Estimates for ideal, clean interfaces

- orthorhombic Cr3C2(100)/tetragonal MnPt(110) interface: ML-r2SCAN+rVV10 interface separation energy 4.2 J/m²